crystal & symmetry & theory & remark & predicted bandgap [eV] \\
\hline
CdCu₂(SeO₃)₃ & P2₁2₁2₁ & ML-r2SCAN+U & - & 2.03 \\
Sr₂TbMoO₆ & C2/m & ML-r2SCAN+U & 4f levels left out & 1.11 \\
Nd₂Cu₂Cd & P4mm & ML-r2SCAN & 4f levels left out & 0.00 \\
Sr₂OIBr & C2/m & ML-r2SCAN+rVV10 & - & 3.84 \\
Mg₂PtZn & I4̄m2 & ML-r2SCAN & - & 0.00 \\
CuSc₃O₆ & C2/m & ML-r2SCAN & - & 0.94 \\
Fr10K5Lu5Br18Cl12 & P213 & ML-r2SCAN+rVV10 & - & 4.75 \\
GeSi₂S₆ & C2/c & ML-r2SCANh & - & 2.95 \\
SrPtAgAl₅ & Imm2 & ML-r2SCAN & - & 0.00 \\
Sn₂Ni₅Pd₂ & P1̄ & ML-r2SCAN & - & 0.00 \\
LiTa₂Al₅Tl₄In₂S₁₈ & Pc & ML-r2SCAN & - & 2.02 \\
CoBiF₆ & R3̄ & ML-r2SCAN & - & 1.25 \\
SmHf₂Mn₃₀ & Cmcm & ML-r2SCAN & 4f levels left out & 0.00 \\
TbCuGeN & P4/nmm & ML-r2SCAN & 4f levels left out & 0.00 \\
BaMn₃S₄ & P2/c & ML-r2SCAN & - & 1.75 \\
Ta₆Cr₁₀B₃Te₁₆O₃ & P6₃/mmc & ML-r2SCAN & - & 0.00 \\